Approximate values from a learned model for possibly hypothetical materials (not first-principles results)

Within ML-DFT (r2SCAN), monoclinic IrMnTi3 in P21/m is found to have a FM stabilisation energy against the most favourable competing order of -9 meV per magnetic atom.
Within ML-DFT (r2SCAN), hexagonal AuGe2In6 in P-62m is found to have a density of 8.03 g cm⁻³.